Estimated by a model fitted to DFT

estimated HSE06 gives substitutional Si on the B sublattice next to a Ni interstitial in cubic BN a Fermi-level-dependent binding energy at the conduction band's bottom of 2.81 eV. ML-estimated HSE06 gives a beryllium atom occupying a hafnium site next to an extra, interstitial nitrogen atom in baddeleyite-type HfO2 (remark: shallow levels aren't counted) a position of the -3/-5 level above the VBM of 4.28 eV.